According to ML-r2SCAN with hybrid band edges, amorphous AlBrO4 on monolayer WSe2 (remark: a learned potential made the glass; this method failed a lab check) has a CBO (barrier for electrons) of 0.60 eV.

According to ML-r2SCAN with hybrid band edges, a P0.7N0.3O2.5/4H-SiC gate stack (remark: a learned potential made the glass; this method failed a lab check) has a CBO (barrier for electrons) of 3.69 eV.

According to ML-r2SCAN with hybrid band edges, an In0.7Hf0.3ON0.43/4H-SiC gate stack (remark: a learned potential made the glass; this method failed a lab check) has a CBO (barrier for electrons) of -1.78 eV.

According to ML-r2SCAN with hybrid band edges, a Nb0.9Lu0.1O2.4/GaN gate stack (remark: a learned potential made the glass; this method failed a lab check) has a CBO (barrier for electrons) of 0.82 eV.

At the ML-r2SCAN with hybrid band edges level, amorphous Y0.7B0.3O1.5 on 3C-SiC (remark: a learned potential made the glass; this method failed a lab check) shows a CBO (barrier for electrons) of 3.09 eV.

At the ML-r2SCAN with hybrid band edges level, amorphous Be0.8Ta0.2O1.11N0.12 on SiGe3 (remark: a learned potential made the glass; this method failed a lab check) shows a CBO (barrier for electrons) of 2.19 eV.

According to ML-r2SCAN with hybrid band edges, amorphous Al0.8Ti0.2O1.16N0.29 on GaN (remark: a learned potential made the glass; this method failed a lab check) has a CBO (barrier for electrons) of 1.50 eV.

At the ML-r2SCAN with hybrid band edges level, a MgSiO3/GaN gate stack (remark: a learned potential made the glass; this method failed a lab check) shows a CBO (barrier for electrons) of 3.03 eV.

According to ML-r2SCAN with hybrid band edges, an AlBO3/Si gate stack (remark: a learned potential made the glass; this method failed a lab check) has a CBO (barrier for electrons) of 2.38 eV.

According to ML-r2SCAN with hybrid band edges, a Ca2Sc2O5/GaAs gate stack (remark: a learned potential made the glass; this method failed a lab check) has a CBO (barrier for electrons) of 1.89 eV.

According to ML-r2SCAN with hybrid band edges, a Si0.8La0.2O1.38N0.35/GaN gate stack (remark: a learned potential made the glass; this method failed a lab check) has a CBO (barrier for electrons) of 3.07 eV.

According to ML-r2SCAN with hybrid band edges, a Ta0.9Nb0.1O2.5/4H-SiC gate stack (remark: a learned potential made the glass; this method failed a lab check) has a CBO (barrier for electrons) of 0.24 eV.

According to ML-r2SCAN with hybrid band edges, a Zr0.9Al0.1O1.42N0.35/1L WS2 gate stack (remark: a learned potential made the glass; this method failed a lab check) has a CBO (barrier for electrons) of 1.28 eV.

According to ML-r2SCAN with hybrid band edges, a PLuO4/GaN gate stack (remark: a learned potential made the glass; this method failed a lab check) has a CBO (barrier for electrons) of 3.51 eV.

According to ML-r2SCAN with hybrid band edges, an Al2Hf2O7/3C-SiC gate stack (remark: a learned potential made the glass; this method failed a lab check) has a CBO (barrier for electrons) of 2.53 eV.

At the ML-r2SCAN with hybrid band edges level, a NdScO3/4H-SiC gate stack (remark: a learned potential made the glass; this method failed a lab check; 4f levels left out) shows a CBO (barrier for electrons) of 0.19 eV.

According to ML-r2SCAN with hybrid band edges, amorphous Ga0.7Pr0.3O1.5 on GaN (remark: a learned potential made the glass; this method failed a lab check; 4f levels left out) has a CBO (barrier for electrons) of 0.86 eV.

At the ML-r2SCAN with hybrid band edges level, a Ta0.8La0.2O2.3/AlGaAs2 gate stack (remark: a learned potential made the glass; this method failed a lab check) shows a CBO (barrier for electrons) of 0.62 eV.

According to ML-r2SCAN with hybrid band edges, a Si2Tm2O7/GaN gate stack (remark: a learned potential made the glass; this method failed a lab check; 4f levels left out) has a CBO (barrier for electrons) of 2.83 eV.

According to ML-r2SCAN with hybrid band edges, amorphous Ba0.8La0.2O1.1 on 4H-SiC (remark: a learned potential made the glass; this method failed a lab check) has a CBO (barrier for electrons) of -0.49 eV.

At the ML-r2SCAN with hybrid band edges level, a Pr0.6Ti0.4S1.4/4H-SiC gate stack (remark: a learned potential made the glass; this method failed a lab check; 4f levels left out) shows a CBO (barrier for electrons) of -0.03 eV.

At the ML-r2SCAN with hybrid band edges level, a Si0.6Mg0.4O1.16N0.29/4H-SiC gate stack (remark: a learned potential made the glass; this method failed a lab check) shows a CBO (barrier for electrons) of 1.79 eV.

At the ML-r2SCAN with hybrid band edges level, a Sc0.6Si0.4O1.03N0.44/InGaP2 gate stack (remark: a learned potential made the glass; this method failed a lab check) shows a CBO (barrier for electrons) of 2.11 eV.

At the ML-r2SCAN with hybrid band edges level, a Si2Tm2O7/1L MoS2 gate stack (remark: a learned potential made the glass; this method failed a lab check; 4f levels left out) shows a CBO (barrier for electrons) of 2.91 eV.